Estimates, from a fitted model

Table. ML-estimated Debye temperature Θ_D [K].
Zr0.8Al0.2Ru: 388
MgAg2SnS4: 226
Ba2MnZn2C2O2: 298
NdSrGaO4 (I4/mmm, no. 139): 466
K3TbSb2: 174
Rb2Mn3MgF10: 393
Ir0.9Mo0.1: 410
K3Li5ReP3N10: 459
full-Heusler YSbPd2: 199
TiMnAlNi: 580
Cd0.2Hg0.8: 89.3
PbFe2S3: 229
Co1.66CrFe0.34Ga: 394
P2FeRu: 533
SmRhO5: 352
LuB15O24: 600
CaMnAs2 (Pnma, no. 62): 279
Pr(Sb3Rh)4: 255
SrMn2Gd3Bi5: 165
TmCoP2: 413
BaCuS3: 246
PAg: 235
tellurium(IV) bromide (P31c, no. 159): 112
Y2VSbO7: 503
Tl4Si6Ag7: 187
Sr2Ti3As2O2: 298
InGa2Cl: 199
Ba0.72Zr0.28Pb3: 130
Al3Rh7: 381
La3Sb5O: 213
Ba2SeO: 189
ScAsIr: 268